Surrogate-model predictions

At the estimated r²SCAN+rVV10 level, a film of Mo2C(101) (Pbcn) on Lu(0001) (P63/mmc) shows a W_sep of 4.27 J m-2.